Approximate values from a learned model for real and hypothetical materials:

Task: estimate the ML-r²SCAN+rVV10 result for sodium thallium scandium bromide (Na2TlScBr6) in R3.
Answer: hole effective mass m_h* 2.5 m_0

Task: estimate the ML-r²SCAN+rVV10 result for magnesium gallium bromide (MgGa2Br8) in C2/m.
Answer: hole effective mass m_h* 3.2 m_0

Q: What does ML-r²SCAN give for Fr4ScAl3P4H4 in P63mc?
A: The hole effective mass m_h* is 1.7 m_0.

Q: What does ML-r²SCAN give for LiAc4MoO8 in Cmmm?
A: The hole effective mass m_h* is 7 m_0.

Task: estimate the ML-r²SCAN+rVV10 result for ordered K2AgIn0.5Al0.5As2 in C2/m.
Answer: hole effective mass m_h* 0.6 m_0

Task: estimate the ML-r²SCAN+U result for CH7N5O3 in P-1.
Answer: hole effective mass m_h* 9 m_0

Task: estimate the ML-r²SCAN+U result for nickel niobium sulfide (NiNb2S6) in Pbcn.
Answer: hole effective mass m_h* 1.8 m_0

Task: estimate the ML-r²SCAN result for sodium yttrium beryllium fluoride (NaYBeF6) in P21/m.
Answer: hole effective mass m_h* 9 m_0